Surrogate-model predictions

Task: estimate the ML-predicted r²SCAN+rVV10 result for Yb(100) grown on Ti2AlC(0001).
Answer: ideal work of separation (W_sep) 2.27 J m⁻²

Task: estimate the ML-predicted r²SCAN+rVV10 result for Ti8C5(0001) grown on Pt2B(0001).
Answer: ideal work of separation (W_sep) 6.25 J m⁻²

Task: estimate the ML-predicted r²SCAN+rVV10 result for P63/mmc Ti(10-11) on Pm-3m TbHg(111).
Answer: ideal work of separation (W_sep) 2.98 J m⁻²

Q: What does ML-predicted r²SCAN+rVV10 give for wurtzite-type AlN(10−10) covered by Sn(100) (remark: this method failed its lab check)?
A: The separation work is 1.23 J m⁻².

Task: estimate the ML-predicted r²SCAN+rVV10 result for TbHg(111) grown on LuNiSb(100) (remark: this method failed a lab check: work of separation).
Answer: ideal work of separation (W_sep) 2.25 J m⁻²

Q: What does ML-predicted r²SCAN+rVV10 give for F-43m AgI(110) on Pnma BaBr2(100)?
A: The ideal work of separation (W_sep) is 0.25 J m⁻².

Task: estimate the ML-predicted r²SCAN+rVV10 result for PtSi(101) grown on Cu(100).
Answer: ideal work of separation (W_sep) 2.96 J m⁻²

Q: What does ML-predicted r²SCAN+rVV10 give for ZrW2(110) grown on PrPt2(110)?
A: The ideal work of separation (W_sep) is 4.99 J m⁻².

Task: estimate the ML-predicted r²SCAN+rVV10 result for Ti3O(10-11) grown on Cd(0001).
Answer: ideal work of separation (W_sep) 2.62 J m⁻²

Q: What does ML-predicted r²SCAN+rVV10 give for Pnma LaInO3(110) on Pbcn CaNb2O6(100)?
A: The ideal work of separation (W_sep) is 1.54 J m⁻².

Task: estimate the ML-predicted r²SCAN+rVV10 result for I4/m Ti5Se4(100) on Pnma LaYO3(100) (remark: this method failed a lab check: work of separation).
Answer: ideal work of separation (W_sep) 0.84 J m⁻²

Task: estimate the ML-predicted r²SCAN+rVV10 result for Nb3Te4(10-10) grown on Cu2O(110) (remark: this method failed a lab check: work of separation).
Answer: ideal work of separation (W_sep) 1.71 J m⁻²

Q: What does ML-predicted r²SCAN+rVV10 give for Pm-3m CuAu3(110) on P63/mmc Er(10-10)?
A: The ideal work of separation (W_sep) is 3.76 J m⁻².

Task: estimate the ML-predicted r²SCAN+rVV10 result for ZrTe(11-20) grown on Zr2InN(10-10).
Answer: ideal work of separation (W_sep) 1.29 J m⁻²

Q: What does ML-predicted r²SCAN+rVV10 give for Sc5Si3(0001) grown on Bi2Te3(0001) (remark: this method failed a lab check: work of separation)?
A: The ideal work of separation (W_sep) is 2.08 J m⁻².

Task: estimate the ML-predicted r²SCAN+rVV10 result for Si(100) grown on SbI3(0001).
Answer: ideal work of separation (W_sep) 0.7 J m⁻²